{"compound": "interface between Os (0001) and Zr-terminated SrZrO3 (101) (orthorhombic perovskite type)", "method": "ML-r2SCAN+rVV10 with HSE06 band edges", "electron barrier [eV]": 2.34}
{"compound": "rhombohedral Co2Ge3S3", "space_group": "R-3", "system": "samarium replacing sulfur, growth conditions most conducive to defect formation", "method": "ML-r2SCAN with HSE06 band edges", "remark": "further charges may be stable", "formation energy with Fermi level in mid gap [eV]": 3.80}
{"compound": "rhombohedral NaTa7AlN7", "space_group": "R3m", "method": "ML-DFT (r2SCAN)", "shear modulus [GPa]": 160}
{"compound": "orthorhombic Ta6NbAl", "space_group": "Cmmm", "system": "Al and Nb on each other's sites, charge: 0", "method": "ML-DFT (r2SCAN)", "energy to exchange two nearby atoms [eV]": -0.21}
{"compound": "tetragonal Y3Ir2B2N3", "space_group": "I4/mmm", "method": "ML-DFT (r2SCAN)", "bulk modulus [GPa]": 209}
{"compound": "amorphous Si83Ca17 oxynitride with 18% N", "method": "ML-r2SCAN with HSE06's shift", "remark": "a learned potential made the glass; this method failed a lab check", "predicted Tauc gap [eV]": 5.86}
{"compound": "BeS (110) (F-43m) on top of CuAlS2 (101) (I-42d)", "method": "ML-r2SCAN+rVV10", "remark": "this method failed a lab check", "work of separation [J/m²]": 0.56}
{"compound": "monolayer arsenene on Au(110)", "method": "ML-r2SCAN+rVV10 with HSE06 band edges", "remark": "this method failed a lab check", "electron barrier [eV]": 0.65}
{"compound": "monoclinic ScGaHfSe4", "space_group": "P21/m", "method": "ML-r2SCAN+rVV10", "hole mass [m_e]": 0.46}
{"compound": "AlAs0.75Sb0.25–In0.4375Al0.5625As heterointerface, pseudomorphic on GaAs(110)", "method": "ML-HSE06+SOC", "remark": "this method failed a lab check", "electron barrier from the first layer into the second [eV]": 0.12}
{"compound": "amorphous SiO2/HfO2 with an oxide layer of 75% Sr and 25% Mg", "method": "ML-DFT (r2SCAN)", "remark": "a learned potential made the glass; this method failed a lab check; the HfO2 is largely crystalline", "threshold shift [V]": -1.007}
{"compound": "glassy Si–Zr–O–N (32.2 at.% Si, 4.4 at.% Zr, 43.7 at.% O and 19.7 at.% N)", "method": "ML-r2SCAN+rVV10", "remark": "a learned potential made the glass", "density [g/cm³]": 2.88}
{"compound": "NdYB2N4", "space_group": "C2", "method": "ML-DFT (r2SCAN)", "shear modulus [GPa]": 74}
{"compound": "In0.125Al0.875As–GaAs0.9375P0.0625 heterointerface, pseudomorphic on In0.25Al0.75P(001)", "method": "ML-HSE06+SOC", "remark": "this method failed a lab check", "electron barrier from the first layer into the second [eV]": 0.13}
{"compound": "glassy AlGeSiS (atomic ratio Al:Ge:Si:S = 23:31:25:21)", "method": "ML-DFT (r2SCAN)", "remark": "a learned potential made the glass", "static dielectric constant": 15.0}
{"compound": "rhombohedral GaAsF6", "space_group": "R-3", "method": "ML-r2SCAN and r2SCAN+rVV10", "static dielectric constant": 13.9}
{"compound": "La2Ga2Al", "space_group": "C2/m", "method": "ML-DFT (r2SCAN)", "plasma frequency [eV]": 2.21}
{"compound": "monoclinic Co3CuNi8O14", "space_group": "P21/c", "method": "ML-hybrid DFT (HSE06)", "predicted band gap [eV]": 1.69}
{"compound": "monoclinic Hf2GaN2", "space_group": "C2/m", "system": "(201) slab", "method": "ML-DFT (r2SCAN)", "work function [eV]": 3.49}
{"compound": "glassy Hf–Y–Ti–O (17.4 at.% Hf, 17 at.% Y, 1.8 at.% Ti and 63.8 at.% O)", "method": "ML-r2SCAN with HSE06's shift", "remark": "a learned potential made the glass; this method failed a lab check", "predicted Tauc gap [eV]": 4.71}
{"compound": "orthorhombic PZT 50/50", "space_group": "Amm2", "method": "ML-DFT (r2SCAN)", "static dielectric constant": 76}
{"compound": "amorphous Ti69Y19B12 oxynitride with 70% N", "method": "ML-r2SCAN+rVV10", "remark": "a learned potential made the glass", "formation energy [eV/atom]": -2.09}
{"compound": "rhombohedral MgY2SnO6", "space_group": "R3", "system": "300 K", "method": "ML-r2SCAN+U", "isotopically pure lattice thermal conductivity [W/(m K)]": 7.9}
{"compound": "orthorhombic K2ZrSe3", "space_group": "Cmcm", "method": "ML-r2SCAN+rVV10", "hole mass [m_e]": 0.61}
{"compound": "triclinic RbZrAgSnAu2S6", "space_group": "P-1", "system": "(102) slab", "method": "ML-r2SCAN+rVV10", "ionization potential [eV]": 5.24}
{"compound": "tetragonal ZrTaIr", "space_group": "P4/nmm", "method": "ML-DFT (r2SCAN)", "formation energy [eV/atom]": -0.62}
{"compound": "Ca14AlSi3N19", "space_group": "P4/nmm", "system": "Ca and N on each other's sites, charge: 0", "method": "ML-DFT (r2SCAN)", "energy to exchange two nearby atoms [eV]": 5.27}
{"compound": "Cu (110)/1L WSSe (Se side down) junction", "method": "ML-r2SCAN+rVV10", "unrelaxed work of separation [J/m²]": 0.87}
{"compound": "triclinic MgSn2Hg2S4", "space_group": "P-1", "method": "ML-DFT (r2SCAN)", "electron effective mass [m_e]": 0.32}
{"compound": "Re(0001) on ThO2(110) (fluorite structure)", "method": "ML-r2SCAN+rVV10 with HSE06 band edges", "electron barrier [eV]": 2.77}
{"compound": "bilayer AcRbP2S6", "method": "ML-r2SCAN+rVV10", "remark": "this method failed a lab check", "work of separation [J/m²]": 0.233}
{"compound": "monoclinic Co3GeSe5", "space_group": "P2/m", "system": "(11-2) slab", "method": "ML-r2SCAN+D4", "work function [eV]": 5.09}